C7H14Br4O5Ta in P1 by ML-r2SCAN+rVV10 → electron effective mass 23 electron masses
barium orthoplumbate in Pbam by an ML model of a calculation of effective masses (r2SCAN on HSE06's structure, without spin-orbit coupling) → mean hole mass 2.8 mₑ
Sr(001) on ZnGa2O4(001) (spinel structure) by ML-r2SCAN+rVV10 (remark: this method failed a lab check) → work of separation 1.8 J/m²
calcium peroxide in I4_1/acd by ML-hybrid DFT (HSE06) → estimated band gap 5.2 eV
indium gallium iodide InGaI3 in P2_1/c by ML-DD-r2SCANH with spin-orbit coupling → estimated band gap 3.2 eV
bismuth copper sulfide BiCu3S4 in I-42m, (Bi_S + S_Bi) defect complex, charge: 0 by ML-DFT (r2SCAN) → energy to exchange two nearby atoms 1.9 eV
In0.125Ga0.875As0.125P0.875/GaAs1−xPx (x = 0.4375), (110) orientation, at the in-plane lattice constant of GaAs by ML-HSE06 with spin–orbit coupling (remark: this method failed a lab check) → electron barrier from the first layer into the second 0.0 eV
Al0.6La0.4O1.8N0.2/silicon stack by ML-r2SCAN with hybrid band edges (remark: a learned potential made the glass; this method failed a lab check) → electron barrier 1.7 eV
Sr3YAs3 in Cmce, Y and Sr on each other's sites, charge: 0 by ML-r2SCAN+rVV10 → energy to exchange two nearby atoms 1.0 eV
Cs2ZnH7Rh in P42/mnm by ML-DFT (r2SCAN) → electronic permittivity 3.4
interface between platinum (111) and titanium carbide (001) by ML-r2SCAN+rVV10 (remark: this method failed a lab check) → work of separation 3.3 J/m²
cesium tantalum molybdenum oxide CsTaMoO6 in Ima2 by ML-DFT (r2SCAN) → mean lattice thermal conductivity with one isotope of each element at 300 K by the Boltzmann equation in r2SCAN 1.7 W/(m K)
strontium stannate/SrHfxSn1−xO3 (x = 0.75), (001) orientation, at the in-plane lattice constant of BaTiO3 by an ML model of a dielectric-dependent hybrid with spin–orbit coupling (remark: this method failed a lab check) → electron barrier from the first layer into the second 2.4 eV
MgTlBO3 in P2_13 by ML-hybrid DFT (HSE06) → electronic permittivity 3.3
two-layer VS3 by ML-r2SCAN+rVV10 (remark: this method failed a lab check) → work of separation 0.34 J/m²
vanadium chromium ruthenium arsenide VCrRuAs in R3m by ML-DFT (r2SCAN) → shear modulus 85 GPa
δ-NbN (100) grown on hexagonal gallium nitride (0001)A by ML-r2SCAN+rVV10 (remark: this method failed a lab check) → work of separation 2.8 J/m²
magnesium gallium aluminum oxide MgGaAlO4 in P4_122, V(O)[0], O-rich by ML-DFT (r2SCAN) → formation energy 5.9 eV
beryllium telluride (110) on silicon (100) by ML-r2SCAN+rVV10 with HSE06 band edges → valence offset (film less substrate) -0.5 eV
Ba solute in Ti at 600 K by ML-DFT (r2SCAN) → free energy of segregation to grain boundaries -0.6 eV
Li7As3 metallic glass by ML-r2SCAN with HSE06's shift (remark: a learned potential made the glass; this method failed a lab check) → estimated Tauc gap 2.4 eV
Ni13In3 intermetallic in Pm-3m by ML-DFT (PBEsol) → phonon-limited resistivity at 300 K 10 μΩ cm
a-Si-Ti-Ge-O (cation ratio Si:Ti:Ge = 64:30:6) by ML-r2SCAN+rVV10 (remark: a learned potential made the glass) → Young's modulus 63 GPa
LaOs2/gallium nitride (0001) contact by ML-r2SCAN with HSE06 band edges (remark: this method failed a lab check) → electron barrier 0.3 eV
SnMgAg2TeS3 in Cm by ML-r2SCAN+rVV10 → static dielectric constant 10
strontium yttrium indium oxide SrYInO4 in Pca2_1 by ML-hybrid DFT (HSE06) → estimated band gap 4.2 eV
CuBe2CoO4 in I-4 by ML-r2SCAN+U → bulk modulus 193 GPa
LuNaS2O8 in I-4 by ML-DFT (r2SCAN) → electronic permittivity by r2SCAN 2.9
manganese bismuth fluoride MnBi2F11 in Ibam by ML-DFT (r2SCAN) → plasma frequency 0.9 eV
PdAu6In in Amm2 by ML-vdW-DF3-opt2 → formation energy -0.1 eV per atom
niobium-tin/boron arsenide (001) contact by ML-DFT (r2SCAN) → interface energy 0.8 J/m²
bismuth indium oxide BiIn3O6 in P2_1/m, (Bi_In + In_Bi) defect complex, charge: 0 by ML-r2SCAN+rVV10 → energy to exchange two nearby atoms 1.1 eV